crystal & theory & remark & Young's modulus E [GPa] \\
\hline
amorphous hafnium silicon tantalum oxide (Si/(Hf+Si+Ta) = 0.35, Ta/(Hf+Si+Ta) = 0.26) & ML-r2SCAN+rVV10 & a learned potential made the glass & 91 \\
a-SiYON (33.6 at.% Si, 6.9 at.% Y, 23.8 at.% O and 35.7 at.% N) & ML-r2SCAN+rVV10 & a learned potential made the glass & 161 \\
amorphous tin gallium aluminum oxide (Ga/(Sn+Ga+Al) = 0.39, Al/(Sn+Ga+Al) = 0.1) & ML-r2SCAN+rVV10 & a learned potential made the glass & 133 \\
amorphous hafnium germanium aluminum oxide (Hf0.82Ge0.1Al0.08O1.96) & ML-r2SCAN+rVV10 & a learned potential made the glass & 144 \\
amorphous hafnium lanthanum scandium oxide (La/(Hf+La+Sc) = 0.3, Sc/(Hf+La+Sc) = 0.22) & ML-r2SCAN+rVV10 & a learned potential made the glass & 118 \\
a-Sb-Te-Ga (13 at.% Te and 12 at.% Ga, balance Sb) & ML-r2SCAN+rVV10 & a learned potential made the glass & 33 \\
amorphous Hf57Y25Mo15Si3 oxide & ML-r2SCAN+rVV10 & a learned potential made the glass & 120 \\
amorphous Ta59Ba41 oxide & ML-r2SCAN+rVV10 & a learned potential made the glass & 57 \\
amorphous Ga24Te54Se22 & ML-r2SCAN+rVV10 & a learned potential made the glass & 23 \\
amorphous tantalum silicon titanium oxide (Ta0.8Si0.15Ti0.05O2.4) & ML-r2SCAN+rVV10 & a learned potential made the glass & 87 \\
amorphous Te23As6Ge14Se57 & ML-r2SCAN+rVV10 & a learned potential made the glass & 15 \\
amorphous W-P-Co alloy (19 at.% P and 7 at.% Co, balance W) & ML-DFT-r2SCAN & a learned potential made the glass; the modulus is about 15% above a fully relaxed glass's & 221 \\
amorphous Fe-P-W-Ta alloy (12 at.% P, 11 at.% W and 6 at.% Ta, balance Fe) & ML-DFT-r2SCAN & a learned potential made the glass; the modulus is about 15% above a fully relaxed glass's & 157 \\
amorphous aluminum sodium phosphorus oxide (Al0.76Na0.17P0.07O1.4) & ML-r2SCAN+rVV10 & a learned potential made the glass & 111 \\
a-H-N-Ti-Si (26 at.% N, 23 at.% Ti and 15 at.% Si, balance H, ρ = 2.138 g/cm³) & ML-r2SCAN+rVV10 & a learned potential made the glass & 116 \\
a-Se-Ag-Al (29 at.% Ag and 12 at.% Al, balance Se) & ML-r2SCAN+rVV10 & a learned potential made the glass & 33 \\
amorphous Se23Ge33Te44 & ML-r2SCAN+rVV10 & a learned potential made the glass & 21 \\
a-S-Ga-Ge (23 at.% Ga and 8 at.% Ge, balance S) & ML-r2SCAN+rVV10 & a learned potential made the glass & 24 \\
amorphous Sb48Ge4Si45S3 & ML-r2SCAN+rVV10 & a learned potential made the glass & 54 \\
a-C-P-N (24 at.% P and 21 at.% N, balance C, ρ = 2.856 g/cm³) & ML-r2SCAN+rVV10 & a learned potential made the glass & 336 \\
melt-quenched amorphous SiO$_{2}$-doped MgO (4 mol% SiO$_{2}$) & ML-r2SCAN+rVV10 & a learned potential made the glass & 122 \\
amorphous Fe-Co-B-Si alloy (25 at.% Co, 16 at.% B and 6 at.% Si, balance Fe) & ML-DFT-r2SCAN & a learned potential made the glass; the modulus is about 15% above a fully relaxed glass's & 172 \\
amorphous Fe-B-Zr alloy (17 at.% B and 9 at.% Zr, balance Fe) & ML-DFT-r2SCAN & a learned potential made the glass; the modulus is about 15% above a fully relaxed glass's & 152 \\
amorphous silicon zirconium boron oxide (Zr/(Si+Zr+B) = 0.23, B/(Si+Zr+B) = 0.09) & ML-r2SCAN+rVV10 & a learned potential made the glass & 64 \\
a-Te-As-Ge (40 at.% As and 14 at.% Ge, balance Te) & ML-r2SCAN+rVV10 & a learned potential made the glass & 22 \\
amorphous indium germanium oxide (Ge/(In+Ge) = 0.4) & ML-r2SCAN+rVV10 & a learned potential made the glass & 95 \\
amorphous tantalum tin oxide (Sn/(Ta+Sn) = 0.44) & ML-r2SCAN+rVV10 & a learned potential made the glass & 106 \\
amorphous Zn57Mg43 oxynitride with 17% N & ML-r2SCAN+rVV10 & a learned potential made the glass & 104 \\
a-SiTiON (34.6 at.% Si, 3.8 at.% Ti, 30.8 at.% O and 30.8 at.% N) & ML-r2SCAN+rVV10 & a learned potential made the glass & 157 \\
a-Se-Te-As (26 at.% Te and 9 at.% As, balance Se) & ML-r2SCAN+rVV10 & a learned potential made the glass & 15 \\
amorphous Si46Zn35Ti19 oxide & ML-r2SCAN+rVV10 & a learned potential made the glass & 77 \\
amorphous Ga47Sn27Ge26 oxide & ML-r2SCAN+rVV10 & a learned potential made the glass & 108 \\